compound	method	remark	E-modulus [GPa]
amorphous Si46In29Zn21Al4 oxide	ML-r2SCAN+rVV10	a learned potential made the glass	83
melt-quenched amorphous As27Ge45Te28	ML-r2SCAN+rVV10	a learned potential made the glass	36.8
a-B12Co45Ni43	ML-r2SCAN	a learned potential made the glass; the modulus is about 15% above a fully relaxed glass's	143
a-Ni64W36	ML-r2SCAN	a learned potential made the glass; the modulus is about 15% above a fully relaxed glass's	177